Surrogate-model predictions for materials that may not exist (not calculations).

## GeC (germanium carbide) in P2/m, (001) face, from the bulk band edges
ML-DFT-HSE06 results
IP: 5.48 eV

## Ti4SiN2 in Cmcm
ML-DFT-r2SCAN results
ρ(300 K): 48 uOhm cm

## InGaP (In content 56.25%)/In0.1875Al0.5625Ga0.25As heterostructure, (001) orientation, at the in-plane lattice constant of Zn0.75Cd0.25Se
ML-HSE06+SOC results
remark: this method failed a lab check
conduction band offset ΔE_c (positive if lower in In0.5625Ga0.4375P): 0.25 eV

## cubic SiGe (110)/tetragonal MnO2 (100) heterojunction
ML-r²SCAN+rVV10 with HSE06 band edges results
valence band offset ΔE_v (positive if lower in MnO2): 1.46 eV

## a-Si0.41La0.4Mg0.19Ox
ML-DFT-HSE06 results
remark: a learned potential made the glass
predicted band gap including tail states: 5.60 eV

## 1L ZrNCl on a Zn (0001) electrode
ML-r²SCAN+rVV10 results
work per unit area to rigidly separate the interface: 0.31 J/m²

## HfGa2Mo2WN2 in C2/m
ML-DFT-r2SCAN results
predicted bandgap: 0.00 eV

## P-62m TaN(10-10) on P63mc GaN(0001)B, fit 3
ML-r²SCAN+rVV10 with HSE06 band edges results
remark: this method failed a lab check
n-type SBH: 0.65 eV

## InAsP (P content 37.5%)/GaAsSb (Sb content 12.5%) heterostructure, (001) orientation, at the in-plane lattice constant of GaAs0.4375P0.5625
ML-HSE06+SOC results
remark: this method failed a lab check
valence band offset ΔE_v (positive if lower in GaAs0.875Sb0.125): -0.07 eV

## LiMn2Fe2Ag3O9(010) slab in Pc
ML-r²SCAN+U+rVV10 results
IP: 5.57 eV

## NaGdSnO4 in Pmc21
ML-DFT-HSE06 results
predicted bandgap: 4.40 eV

## MgTiIn2(101) slab in P4/mmm
ML-r²SCAN+rVV10 results
surface energy: 1.20 J/m²

## Mo2N on Cd2SeTe(001)
ML-DFT-r2SCAN results
γ_int: 0.98 J/m²

## LuNi8O6(11-3) slab in P2/m
ML-DFT-r2SCAN results
surface energy: 1.06 J/m²

## CsMn2V2Te7Cl in Pma2
ML-r²SCAN+U results
m_e*: 2.26 m_e

## LaGaSi6N10 in Pm
ML-DFT-r2SCAN results
E_f: -1.27 eV per atom

## Ir4Si3 in I-43d, Ir and Si on each other's sites, charge: 0
ML-DFT-r2SCAN results
E_f (close antisite pair): 2.74 eV

## Pb3Pd2O8 in P63mc
ML-DFT-HSE06 results
predicted bandgap: 1.16 eV

## MgRh/ZnO (000-1) metal-semiconductor junction
ML-r²SCAN with HSE06 band edges results
remark: this method failed a lab check
n-type SBH: 0.10 eV

## CaPtGaAl2 in I4mm
ML-DFT-r2SCAN results
ħω_p: 5.64 eV

## orthorhombic Y3Ge4 (001)/tetragonal Ba3SiO5 (001)
ML-r²SCAN+rVV10 with HSE06 band edges results
remark: this method failed a lab check
n-type SBH: 2.29 eV

## LiNd2NbO6(100) slab in P21/c
ML-DFT-r2SCAN results
surface energy: 1.06 J/m²

## Sr2PtH6 in Cmce
ML-DFT-r2SCAN results
valence-band hole effective mass: 0.47 m_e

## amorphous In85Al8Ge7 oxide
ML-r²SCAN+rVV10 results
remark: a learned potential made the glass
Young modulus: 108 GPa

## bilayer SnPTe3
ML-r²SCAN+rVV10 results
remark: this method failed a lab check
ideal work of separation: 0.304 J/m²

## LaInO3 in P63cm
ML-DFT-HSE06 results
predicted bandgap: 3.63 eV

## KLiSe in P4/nmm
ML-r²SCAN+rVV10 results
m_e*: 0.30 m_e

## CuAl5S8 in F-43m, (210) surface
ML-DFT-r2SCAN results
surface energy: 0.64 J/m²

## MgSnAsP in Cc, Li dopant on a Mg site (LiMg), in the growth that favours it most
ML-r²SCAN with HSE06 band edges results
remark: further charges may be stable
formation energy with the Fermi level at midgap: 0.79 eV

## LiGd4H3Br8 in Pm
ML-DFT-r2SCAN results
incompressibility: 20.8 GPa

## FeCo2 in I4/m
ML-r²SCAN, quasi-harmonic to first order results
r²SCAN orientation-averaged coefficient of linear thermal expansion at 300 K: 9.1 ppm/K

## NbFe2S3 homobilayer
ML-r²SCAN+rVV10 results
remark: this method failed a lab check
ideal work of separation: 0.334 J/m²